Estimated by a model fitted to DFT

ML-HSE06 hybrid DFT predicts that a Be-on-C substitution paired with a B-on-C substitution in 4H-carborundum has a binding energy (positive if they attract) (B_C(-1) + Be_C(-1) → B_C–Be_C(-2)) of -0.05 eV. estimated HSE06 hybrid DFT predicts that Si diffusing interstitially in monoclinic hafnium dioxide (HfO2) (No. 14) (monoclinic, neutral charge state) has a migration barrier of 2.24 eV.